glassy gallium yttrium oxide (Ga0.72Y0.28O1.5) / ML-DFT-r2SCAN (remark: a learned potential made the glass) / static dielectric constant 13.3
FeBr3 homobilayer / ML-r2SCAN+rVV10 (remark: this method failed a lab check) / work of separation 0.202 J/m²
Au (gold) (P63/mmc), ruthenium dissolved at low concentration / ML-DFT-r2SCAN / heat of solution from its element 1.36 eV
W3Cu/amorphous Al2O3, with 7 O/nm² at the interface / ML-DFT-r2SCAN (remark: a learned potential made the glass) / unrelaxed work of separation 1.87 J/m²
Al alloyed with Ru (T = 800 K) / ML-DFT-r2SCAN / free energy of segregation to grain boundaries -0.47 eV
WRu2Ba4O12 (R3m), (11-20) surface plane / ML-DFT-r2SCAN / adsorption energy of NH3 by r2SCAN -1.29 eV
ReTaB (Cmcm), (1 3 2) surface plane / ML-DFT-PBEsol / work function 4.70 eV
Au6MgBa2Si (R-3m), (11-20) surface plane / ML-DFT-r2SCAN / surface energy 0.69 J/m²
SnRb2Te4As2SeS (P-1) / ML-DFT-HSE06 / estimated band gap 1.48 eV
SnBeAg2S4 (I-42m) / ML-DFT-r2SCAN / electronic permittivity 6.77
Rb2ThSe3 (P21/m) / ML-HSEsol / energy of formation -1.76 eV per atom
In0.125Al0.125Ga0.75Sb/AlSb on InAs0.5625Sb0.4375(110) / ML-HSE06 + SOC (remark: this method failed a lab check) / electron barrier from the first layer into the second 0.73 eV